formula, symmetry, theory, remark, result
CaSc2TiS6, R3, ML-r2SCAN+U and HSE06, -, optical dielectric constant 7.49
CaAlFeSnO6, Pc, ML-HSE06 hybrid DFT, -, optical dielectric constant 4.00
Ba3Hf2B6O16, P-1, ML-r2SCAN meta-GGA, -, static dielectric constant κ 10.4
ferroelectric orthorhombic ZrO2(210) covered by orthorhombic Ca2Si(011), -, ML-r2SCAN+rVV10, this method failed a lab check, work of separation per unit area 1.64 J/m^2
BeGe3SbP, Imm2, ML-r2SCAN+rVV10, -, modulus of rigidity 52 GPa
Ti12In3Ir3N7, Cmcm, ML-r2SCAN meta-GGA, -, bulk modulus B0 200 GPa
SrCaCrF7, P2/c, ML-r2SCAN+U, -, modulus of rigidity 27.7 GPa
single-layer ZrS2 supported on Re(10-10), -, ML-r2SCAN+rVV10, -, rigid work of separation 2.69 J/m^2
Pm-3m KMgF3(110) on Pm-3m KZnF3(110), -, ML-r2SCAN+rVV10, this method failed a lab check, work of separation per unit area 1.75 J/m^2
LiNdS2, P21/c, ML-r2SCAN+rVV10, 4f levels left out, predicted bandgap energy 2.14 eV
Ga16SbAs15, I-43m, ML-r2SCAN meta-GGA, -, predicted bandgap energy 0.83 eV
Ga2Cu2H6Pd5Rh5, Amm2, ML-r2SCAN+rVV10, -, E_f -0.19 eV per atom